Properties predicted by machine learning for materials that may not exist (not calculations).

## PtAu3Hf2 (R-3m)
ML-r²SCAN results
predicted E_gap: 0.0 eV

## TaIrBa2O6(1 1 0) surface (Fm-3m)
ML-r²SCAN results
surface energy: 1.7 J/m^2